Estimated by a model fitted to DFT

Task: estimate the ML-predicted r2SCAN+rVV10 result for the Cr$_3$Si(100)/AgTaF$_6$(001) interface (remark: this method failed a lab check: work of separation).
Answer: work of separation 1.52 J/m²